Estimates, from a fitted model

ML-estimated E_g [eV]
CaCeCuS3 = 1.93
SSbSeTl = 1.28
Zr2.25Si0.75N4 [P31c] = 2.76
HfTaN3 = 1.70
CsTaS2O7 = 4.42
Zn0.63Cd0.37O = 2.69
Mg3NiO16Sb6Zn3 = 3.03
Ge0.33TePb0.67 = 0.39
K0.05Cs0.95Ag2TeO6 = 1.59
O6SbSr2Yb = 3.53
CsLaHgTe3 = 1.87
VCu2.94K0.06Te4 [P-43m] = 0.71
CdPRb = 0.99
Cd2Cs4S9SeW2 = 2.56
Sr0.98La0.02SnO3 [Pnma] = 4.34
Al0.05Ga0.95N = 3.43
Li2O13Pb6 = 2.09
Ba3Gd2P4S15.04O0.96 = 3.46
AgH3Ir2O3 = 1.44
F6Na2Sn = 7.10
Bi2S0.15Te2.85 = 0.20
AgPrSe2 [R-3m] = 1.62
Ca1.5Tb0.5CoO4 = 1.19
Sn0.9333Ge0.0491Te = 0.23
LaZn3P0.6As2.4 = 0.29
Gd4Se3S4 [C2/m] = 1.50
Cs3ErO8V2 = 3.57
Cu3Fe4GdS12 = 0.27
Ho0.9Lu0.1NiSb = 0.15
Ga6PTe10 = 1.11
AgBr6Cs2Y = 4.26
Ga4O7Sn = 4.02